Surrogate-model predictions

Q: What does estimated r2SCAN+rVV10 give for P63/mmc Ru(10-11) on I41/a SrWO4(101) (remark: this method failed a lab check: work of separation)?
A: The work of separation W_sep is 0.83 J m⁻².

Task: estimate the estimated r2SCAN+rVV10 result for cubic KNiF3 (100)/antifluorite Li2O (111).
Answer: work of separation W_sep 1 J m⁻²

Q: What does estimated r2SCAN+rVV10 give for cubic K2Se (111)/cubic SiC2N4 (111)?
A: The work of separation W_sep is 1 J m⁻².

Q: What does estimated r2SCAN+rVV10 give for P-6m2 WC(10-11) on R-3m Ba3P2O8(0001) (remark: this method failed a lab check: work of separation)?
A: The work of separation W_sep is 0.76 J m⁻².

Task: estimate the estimated r2SCAN+rVV10 result for cubic TmAu (110)/cubic NaCl (110) (remark: this method failed a lab check: work of separation).
Answer: work of separation W_sep 0.68 J m⁻²

Q: What does estimated r2SCAN+rVV10 give for C15 HfMo2 (110)/cubic LaRh2 (110)?
A: The work of separation W_sep is 5.1 J m⁻².

Task: estimate the estimated r2SCAN+rVV10 result for rhombohedral Ti2O3 (11-20)/tetragonal Zr2Ni (101).
Answer: work of separation W_sep 2.63 J m⁻²

Task: estimate the estimated r2SCAN+rVV10 result for Pbcn W2C(010) on P-62m Pt2Ge(10-10).
Answer: work of separation W_sep 4.05 J m⁻²